Machine-learning estimates, not calculations

Crystal	Theory	Remark	Result
tantalum nitride (10-10) [P-6m2] grown on TiW (100) [Fd-3m] [bcc (100)]	ML-predicted r²SCAN+rVV10	-	separation work 3.5 J m-2
Mn2Au (110) [I4/mmm] grown on aluminum fluoride (0001) [R-3c]	ML-predicted r²SCAN+rVV10	this method failed a lab check: work of separation	separation work 0.74 J m-2
Pm-3n V3Sb(111) on Pm-3m FeNi3(100)	ML-predicted r²SCAN+rVV10	-	separation work 4.5 J m-2
molybdenum dioxide (10-1) [P21/c] grown on gold (110) [Fm-3m]	ML-predicted r²SCAN+rVV10	-	separation work 0.75 J m-2
potassium tetrachloroplatinate (100) [P4/mmm] grown on cadmium sulfide (111)A [F-43m]	ML-predicted r²SCAN+rVV10	-	separation work 0.3 J m-2
actinium (111) [Fm-3m] grown on Ta3B2 (111) [P4/mbm]	ML-predicted r²SCAN+rVV10	-	separation work 3 J m-2
lutetium monosulfide (100) [Fm-3m] grown on rhodium silicide (100) [P213]	ML-predicted r²SCAN+rVV10	-	separation work 2.18 J m-2
lead (111) in contact with rutile-structured osmium dioxide (110)	ML-predicted r²SCAN+rVV10	this method has passed no lab check, and failed one on pairs that react	ideal work of separation (W_sep) 1.36 J m-2
vanadium (110) in contact with Ti-terminated 211 MAX-structured Ti2SC (0001)	ML-predicted r²SCAN+rVV10	this method has passed no lab check, and failed one on pairs that react	ideal work of separation (W_sep) 4.57 J m-2
tantalum (110) in contact with rock salt-structured barium oxide (001)	ML-predicted r²SCAN+rVV10	this method failed a lab check: a work of adhesion's change between two substrates	ideal work of separation (W_sep) 1.5 J m-2
zirconium disilicide (010) [Cmcm] grown on iron platinum (100) [P4/mmm]	ML-predicted r²SCAN+rVV10	-	separation work 4.37 J m-2
copper tungsten sulfide (001) [I-42m] grown on copper tantalum sulfide (110) [P-43m]	ML-predicted r²SCAN+rVV10	-	separation work 0.48 J m-2
PtIn2 (111) [Fm-3m] grown on ruthenium dioxide (100) [P42/mnm]	ML-predicted r²SCAN+rVV10	-	separation work 1.23 J m-2
NiMnSb (111) [F-43m] grown on cesium sulfide (101) [Pnma]	ML-predicted r²SCAN+rVV10	this method failed a lab check: work of separation	separation work 0.69 J m-2
praseodymium (0001) [P63/mmc] grown on silver sulfate (001) [Fddd]	ML-predicted r²SCAN+rVV10	this method failed a lab check: work of separation	separation work 2.48 J m-2
molybdenum dioxide (101) [P42/mnm] grown on gallium fluoride (0001) [R-3c]	ML-predicted r²SCAN+rVV10	this method failed a lab check: work of separation	separation work 1.65 J m-2
TaRu (110) [P4/mmm] grown on TiW (100) [Fd-3m] [bcc (100)]	ML-predicted r²SCAN+rVV10	-	separation work 4.8 J m-2
tantalum digermanide (0001) [P6222] grown on barium zirconate (100) [Pm-3m]	ML-predicted r²SCAN+rVV10	this method failed a lab check: work of separation	separation work 1.56 J m-2
triiron aluminide (100) [Fm-3m] grown on yttrium tetraboride (110) [P4/mbm]	ML-predicted r²SCAN+rVV10	-	separation work 4.32 J m-2
nickel diantimonide (101) [Pnnm] grown on V6Si5 (110) [Ibam]	ML-predicted r²SCAN+rVV10	-	separation work 2.09 J m-2
silica (10-11) [P3221] grown on zinc tungstate (010) [P2/c]	ML-predicted r²SCAN+rVV10	-	separation work 1.79 J m-2
CaTi2O4 (001) [Cmcm] grown on YbIn (110) [Pm-3m]	ML-predicted r²SCAN+rVV10	-	separation work 1.58 J m-2
platinum diselenide (0001) [P-3m1] grown on cobalt (0001) [P63/mmc]	ML-predicted r²SCAN+rVV10	-	separation work 1.65 J m-2
Fm-3m Fe3Al(100) on P43212 Cu2S(101)	ML-predicted r²SCAN+rVV10	this method failed a lab check: work of separation	separation work 2.7 J m-2
niobium monoxide (100) [Pm-3m] grown on BiCuS2 (001) [Pnma]	ML-predicted r²SCAN+rVV10	this method failed a lab check: work of separation	separation work 2.28 J m-2
Pm-3m HoTl(110) on R-3 ZnSnF6(01-12)	ML-predicted r²SCAN+rVV10	this method failed a lab check: work of separation	separation work 2.77 J m-2
Fm-3m MgO(100) on Fm-3m CdO(100)	ML-predicted r²SCAN+rVV10	-	separation work 0.81 J m-2
Cd(0001) on TiSi2(111) (C49 structure)	ML-predicted r²SCAN+rVV10	this method has passed no lab check, and failed one on pairs that react	ideal work of separation (W_sep) 1.22 J m-2
Pm-3m NbO(100) on Fm-3m Cu(110)	ML-predicted r²SCAN+rVV10	-	separation work 3.1 J m-2
V2GaC (0001) [P63/mmc] grown on Ba2ZrS4 (001) [I4/mmm]	ML-predicted r²SCAN+rVV10	this method failed a lab check: work of separation	separation work 1.96 J m-2
platinum silicide (011) [Pnma] grown on palladium monosilicide (011) [Pnma]	ML-predicted r²SCAN+rVV10	-	separation work 2.92 J m-2
gallium arsenide (110) [F-43m] grown on praseodymium oxychloride (001) [P4/nmm]	ML-predicted r²SCAN+rVV10	-	separation work 0.24 J m-2